Machine-learned estimates follow: all values approximate what the named method would give, and none is a calculation or measurement. Some random noise has been added.

ML-estimated HSE puts the capture energy (drop in energy on adding one neutral interstitial to the neutral cluster) for silver at an interstitial site attached to a vacant site bordered by one B in substitutional positions in diamond-cubic Ge (Fd-3m) at 3.6 eV.
Note that the ML-estimated HSE pairing energy for neutral defects (positive = bound) for an aluminum–lanthanum defect pair (Al_{Ge}–La_{Ge}) in zinc blende Si0.5Ge0.5 (an ordered alloy) is 0.02 eV.
For a system consisting of the complex formed when one vanadium atom in an interstitial position joins a vacancy decorated with three Al on adjacent substitutional sites in Si (elemental silicon), the ML-estimated HSE interstitial binding energy (relative to the existing neutral cluster and a distant neutral interstitial, positive if bound) is about 2.0 eV.
[ML-estimated HSE] The capture energy (drop in energy on adding one neutral interstitial to the neutral cluster) for zinc at an interstitial site held at a single MgV defect in diamond-cubic Ge (Fd-3m) is 3.18 eV.
When a pair made of an interstitial B atom and an interstitial Li atom (Bᵢ–Liᵢ) in diamond-cubic Ge is treated with ML-estimated HSE, the pair binding energy (isolated defects minus complex) for neutral defects is 1.2 eV.
The value we adopt for the ML-estimated HSE pair binding energy (isolated defects minus complex) for neutral pair from neutral constituents of a Ca atom occupying a Ge lattice site neighboring a Mg atom occupying a Ge lattice site in zinc-blende SiGe (atomically ordered alloy) is about 1.5 eV.
Method: ML-estimated HSE; property: complex binding energy (isolated defects minus complex) for neutral defects; structure: the F_i-Cr_Ge associate in zinc blende SiGe (ordered alloy structure); value: 1.3 eV.
If ML-estimated HSE is used for a B–Fe defect pair (B_Si–Fe_i) in zinc blende GeSi (F-43m, ordered arrangement of the alloy atoms), the resulting E_bind (neutral pair from neutral constituents, positive means attraction) is about 1.3 eV.
For a pair made of Cr at a substitutional site and Ga at a substitutional site in diamond-cubic Ge (Fd-3m, No. 227), the pairing energy (energy released on pairing) for neutral pair from neutral constituents expected from ML-estimated HSE is about 0.17 eV.
In the ML-estimated HSE description of Co on Ge's site next to H on Ge's site in zinc-blende SiGe (F-43m, an ordered alloy), the pair binding energy (neutral pair from neutral constituents, positive if bound) is about 0.5 eV.
When the complex formed by manganese in an interstitial position and substitutional nickel in germanium (Ge) is treated with ML-estimated HSE, the pair binding energy (neutral pair from neutral constituents, positive = bound) is 1.5 eV.
In this work, the E_bind for neutral defects (positive = bound) for the lanthanum-tantalum pair (La_Ge–Ta_i) in α-Ge at the ML-estimated HSE level is about 2.3 eV.
The table lists the ML-estimated HSE association energy (neutral defects, positive means attraction) for a tungsten–antimony defect pair (W_Ge–Sb_Si) in zinc blende Si0.5Ge0.5 (F-43m, No. 216, ordered alloy phase) as 1.33 eV.
